| compound | space group | case | theory | remark | result |
|---|---|---|---|---|---|
| Co17 Li8 Rb4 Zn51 | P6/mmm | - | ML-r2SCAN meta-GGA | - | absorptive part of the interband relative permittivity at 5 eV 4.5 |
| Ba8 Ge3 N4 O12 Ru1 | P2/m | - | ML-r2SCAN meta-GGA | - | energy by which FM order is favored over the best competing order -4 meV per magnetic atom |
| Fm-3m TiC(100) on Cmc21 ZrGeTe4(010) | - | - | ML-r²SCAN+rVV10 with HSE06 band edges | this method failed a lab check | Schottky barrier Φp 0.2 eV |
| chalcopyrite magnesium germanium diarsenide | - | Te-for-Ge substitution, in the growth that favours it most | ML-r²SCAN with HSE06 band edges | further charges may be stable | energy of formation for net charge +1 with the electron chemical potential at the VBM 1.4 eV |
| SrGdSe2 | Amm2 | - | ML-r2SCAN meta-GGA | - | absorptive part of the interband relative permittivity at 2 eV 1.8 |
| Cr1 F6 Ga1 | P-1 | - | ML-r²SCAN+U | - | estimated aV (lowest direct gap) -2.1 eV |
| Al3 Mo1 Ti6 | P2_1/m | - | ML-r2SCAN meta-GGA | - | calculated density 4.7 g cm⁻³ |
| S5 Si2 | Pnma | - | ML-r²SCAN+rVV10 shifted to the HSE06 gap | - | direct-transition absorption onset at α = 10 × 10⁴ cm⁻¹ 4.3 eV |